{"compound": "F6 Mn4 O1", "space_group": "P2_12_12_1, no. 19", "method": "ML-r²SCAN", "predicted derivative of the smallest direct gap with respect to ln V [eV]": -0.62}
{"compound": "Al1 O5 P1 Zn1", "space_group": "P2_1/c, no. 14", "method": "ML-r²SCAN", "predicted derivative of the smallest direct gap with respect to ln V [eV]": -2.81}
{"compound": "Sr3AcMn2W2O12", "space_group": "P-1", "method": "ML-r2SCAN+U", "predicted derivative of the smallest direct gap with respect to ln V [eV]": 2.90}
{"compound": "Nb2 O9 Sc1 Ta1", "space_group": "C2/c, no. 15", "method": "ML-r²SCAN", "predicted derivative of the smallest direct gap with respect to ln V [eV]": -1.96}
{"compound": "Ba5 O1 Se4", "space_group": "I4, no. 79", "method": "ML-r2SCAN+rVV10", "predicted derivative of the smallest direct gap with respect to ln V [eV]": 1.88}
{"compound": "C14H13N3O2S", "space_group": "P-1, no. 2", "method": "ML-r2SCAN+rVV10", "predicted derivative of the smallest direct gap with respect to ln V [eV]": 0.98}
{"compound": "Ba2 Pb1 Se4 Sr1", "space_group": "P2/m, no. 10", "method": "ML-r2SCAN+rVV10", "predicted derivative of the smallest direct gap with respect to ln V [eV]": 2.00}
{"compound": "V(MoO4)F", "space_group": "P-1", "method": "ML-r2SCAN+U", "predicted derivative of the smallest direct gap with respect to ln V [eV]": 1.98}
{"compound": "InScF6", "space_group": "P-4", "method": "ML-r²SCAN", "predicted derivative of the smallest direct gap with respect to ln V [eV]": -2.68}
{"compound": "Na4 O16 Th1 W4", "space_group": "I4_1/a, no. 88", "method": "ML-r²SCAN", "predicted derivative of the smallest direct gap with respect to ln V [eV]": -0.16}
{"compound": "Na2 S2 Sr1", "space_group": "P-3m1, no. 164", "method": "ML-r2SCAN+rVV10", "predicted derivative of the smallest direct gap with respect to ln V [eV]": -3.24}
{"compound": "Mn1 O6 Ra1 Y2", "space_group": "C2/m, no. 12", "method": "ML-r2SCAN+U", "predicted derivative of the smallest direct gap with respect to ln V [eV]": -4.35}
{"compound": "La2SrO4", "space_group": "Cmce", "method": "ML-r²SCAN", "predicted derivative of the smallest direct gap with respect to ln V [eV]": 1.98}
{"compound": "O5 Si2 Sr1", "space_group": "Cm, no. 8", "method": "ML-r²SCAN", "predicted derivative of the smallest direct gap with respect to ln V [eV]": -6.03}
{"compound": "Ag4 Cu1 O12 W2 Y1", "space_group": "I-4, no. 82", "method": "ML-r²SCAN", "predicted derivative of the smallest direct gap with respect to ln V [eV]": -0.47}
{"compound": "F2 O2 Te1", "space_group": "P4/mmm, no. 123", "method": "ML-r2SCAN+rVV10", "predicted derivative of the smallest direct gap with respect to ln V [eV]": -0.64}